In place of calculations or measurements, all entries below give a machine-learned model's estimate of what the named method would yield. Some random noise has been added.

Our surrogate r2SCAN estimate of the relaxed adhesion energy (work per area to split the interface, minimized over which surface keeps the impurity) for the Sb(0001)-on-TaN-ended ε-Fe2N-type Ta2N(-12-11) interface carrying 5.9 atoms/nm² of O (remark: not checked against measurements) is 0.47 J/m².
Property: relaxed work of separation; system: K(110) deposited over an amount of H equivalent to 2/3 ML on rock salt-type TiC(110) (remark: this method has passed no lab check, and failed one on pairs that react); surrogate r2SCAN+rVV10 value: 0.9 J/m2.
Evaluating the relaxed work of separation (impurity left on the energetically preferred surface) for Re-ended ReB2(0001) (rhenium diboride structure) covered first with S at a coverage of 2/3 ML and then with Pt(001) (remark: not checked against measurements) with surrogate r2SCAN gives 1.0 J/m2.
Surrogate r2SCAN predicts the relaxed work of adhesion for an overlayer of W(110) on PtCoO2(11-20) (delafossite structure) with 6.9 B atoms per square nanometre at the buried interface (remark: not checked against measurements) to be 3.23 J/m².
Note on Au(001) on TaB(101) (CrB structure) with O at 2/3 monolayer coverage between them (remark: this method has passed no lab check, and failed one on pairs that react): relaxed separation work (lower of the values for leaving the impurity on the film or on the substrate) with surrogate r2SCAN+rVV10 is 0.9 J/m².
The table lists the surrogate r2SCAN work of separation after relaxation for Bi(0001) deposited over H impurities at 6.0e14 cm⁻² on molybdenum disilicide-type MoSi2(101) (remark: not checked against measurements) as 0.56 J/m².
Property: relaxed film-substrate work of separation; system: an interface holding 0.90 ML of Al between Cu(001) and Ta-ended TaB2(0001) (aluminium diboride structure) (remark: not checked against measurements); surrogate r2SCAN value: about 3.1 J/m2.
In this work, the interfacial work of separation for Ru(0001) on CrB-type TaB(111) with O at 8.2 atoms per nm² trapped beneath the film (remark: this method has passed no lab check, and failed one on pairs that react) at the surrogate r2SCAN+rVV10 level is 1.4 J/m².
We report the surrogate r2SCAN+rVV10 interfacial work of separation (both surfaces relaxed, impurity retained by the one that binds it more strongly) for the Ag(001)/tugarinovite-type MoO2(100) stack with 12.8 H atoms per square nanometre between the layers (remark: this method has passed no lab check, and failed one on pairs that react) as 1.1 J/m2.
Surrogate r2SCAN+rVV10 predicts the interfacial work of separation for the interface between Pt3Sn(111) and InTaO4(010) (wolframite structure) containing 0.20 ML of Zr (remark: this method failed a lab check: a work of adhesion's change between two substrates) to be about 2.1 J/m2.
In surrogate r2SCAN, the work of separation (relaxed, with the impurity staying on whichever surface gives the lower energy) associated with the In(101)/ScPO4(100) (zircon structure) stack with an amount of Cl equivalent to 1.15 ML between the layers (remark: not checked against measurements) is about 0.0 J/m².
Entry for the Cu3Au(111)/rutile-type IrO2(101) boundary decorated with B at a dose of 3.1e14 cm^-2 (remark: not checked against measurements): surrogate r2SCAN work of separation (relaxed, with the impurity staying on whichever surface gives the lower energy) = 1.5 J/m².
Surrogate r2SCAN+rVV10 puts the interfacial work of separation for the Ru(0001)/spinel-type MgGa2O4(001) junction incorporating 13.0 H atoms per square nanometre (remark: this method failed a lab check: a work of adhesion's change between two substrates) at 0.5 J/m2.
